crystal, symmetry, theory, ε2^inter(0.75 eV)
orthorhombic Au3GeBi2, Imm2, ML-DFT-r2SCAN, 75
orthorhombic CdPd3La2, Pmc21, ML-DFT-r2SCAN, 48.6
cubic AgPdYLa, F-43m, ML-DFT-r2SCAN, 25.7
Ba2Pu2Cu4Pt3, P4/nmm, ML-DFT-r2SCAN, 34.1
monoclinic CaPdSb, P21/c, ML-DFT-r2SCAN, 18.7
orthorhombic Ga4InNb3Mn4Ta2, Pmm2, ML-DFT-r2SCAN, 42.1
TiPd4Ag2In, P4/mmm, ML-DFT-r2SCAN, 32.1
orthorhombic Sn7Al14Ti2Ge7P29, Cmmm, ML-DFT-r2SCAN, 2.68
Pd5Cu, Cmmm, ML-DFT-r2SCAN, 59
orthorhombic IrOs2B6, Cmcm, ML-DFT-r2SCAN, 21.9
hexagonal CuMg3Y3Ge2, P-62m, ML-DFT-r2SCAN, 24.3
tetragonal Au4Zn2La3Sr3, P4mm, ML-DFT-r2SCAN, 46.0